Estimates, from a fitted model

# ML-estimated C11 [GPa]; ML-estimated thermal conductivity κ [W/(m K)]; ML-estimated shear modulus [GPa]
SmAu₂Ho₂ = 100 9.4 21.6
TaBe$_{2}$ = 370 37.7 136
CrMgPd = 160 21.2 43.6
Cd(SmO2)2 = 180 2.77 47.2
AgSeBr2Au = 29 0.368 8.3
Sn$_{2}$Pd$_{3}$Pb$_{3}$F$_{22}$ = 45 1.15 16.0
Rb3LiCr2O8 = 49 1.43 13.2
BaTiS$_{2.7}$Te$_{0.3}$ = 90 0.393 25.9
In$_{2.9492}$Ga$_{0.8997}$Al$_{0.0091}$Be$_{0.142}$ = 58 34.0 11.5
YPb = 100 22.8 32.1
Na6PPd3Br23 = 18 0.68 4.63
YTiCo = 110 3.78 26.5
Na$_{2}$Mg$_{3}$Si$_{2}$Ag$_{6}$O$_{11}$ = 120 1.44 29.3
Zn2SiPbO6 = 220 3.07 53
IN = 12 2.59 6.3
FSe = 14 1.65 6.2
InTe$_{4}$As = 38 0.74 12.0
CrPb$_{3}$I$_{9}$ = 26 0.418 7.6
Mn$_{2.43}$Fe$_{0.47}$Ca$_{0.12}$Al$_{1.881}$Ga$_{0.099}$Si$_{3}$O$_{12}$ = 310 4.12 96
YSnB$_{2}$Ni$_{2}$ = 250 19.3 69
FeSr$_{4}$H$_{3}$F$_{8}$ = 100 1.58 28.2
Al$_{0.24}$Si$_{0.56}$Co$_{6.32}$W$_{0.88}$ = 290 11.9 94
Be$_{0.75}$Te$_{0.25}$ = 150 24.2 59
Li$_{2}$MnP$_{6}$S$_{12}$ = 42 2.07 11.8